monoclinic MgCu15Ag3SnPd14 (Cm, no. 8) by ML-DFT (r2SCAN) -> ΔHf -0.2 eV/atom
CaHo2Si3Te2S2O17 (P-1) by ML-r2SCAN+U -> ΔHf -2.6 eV/atom
orthorhombic LiTi(ON2)2 (C222_1, no. 20) by ML-DFT (r2SCAN) -> ΔHf -1.1 eV/atom
triclinic Al6WS12 (P-1, no. 2) by ML-hybrid DFT (HSE06) -> ΔHf -0.9 eV/atom